Estimates, from a fitted model

Columns: ML-estimated isotropic shear modulus [GPa]; ML-estimated formation enthalpy [eV/atom]; ML-estimated average atomic volume [Å³]; ML-estimated elastic modulus [GPa]
K$_{2}$PdO$_{3}$ is 25 -1.2 16.02 66
PrAl3Pd (I4mm) is 50 -0.75 19.41 130
SrCr$_{0.61}$V$_{0.39}$Bi$_{3}$ is 15 -0.42 28.9 39.8
Mn0.87Fe0.0725Nb0.0242Ga0.3333 is 67 -0.17 13.36 172
K18Sr3PbO13 is 16 -1.6 21.3 42.6
Ba2Zr7O16 is 80 -3.8 13.30 218
In$_{5}$Cu$_{6}$ is 35 -0.06 17.14 97
W2CoC2 is 150 -0.07 10.57 386
Ba$_{2}$GeO$_{4}$ is 34 -2.8 17.03 86
PCr3.4Pt2.6 is 90 -0.43 13.80 229
Ti$_{3}$Si$_{0.54}$Ge$_{0.46}$C$_{2}$ is 130 -0.9 12.10 319
ZnTiPt$_{2}$Sb$_{2}$ is 46 -0.71 19.71 123
Tb$_{6}$Ge$_{6}$S$_{2}$O$_{27}$ is 53 -2.7 12.85 140
Co$_{0.84}$Pd$_{0.16}$ is 77 -0.02 11.75 209
BaCr0.9Ti0.1FeAs2 is 34 -0.67 21.3 85
SrDy2Fe2O7 is 75 -2.9 12.30 192